Machine-learning estimates, not calculations

ML-predicted r²SCAN+rVV10 gives I4/mcm V5Si3(100) on Fm-3m CsF(100) (remark: this method failed a lab check: work of separation) a work of separation of 0.96 J/m².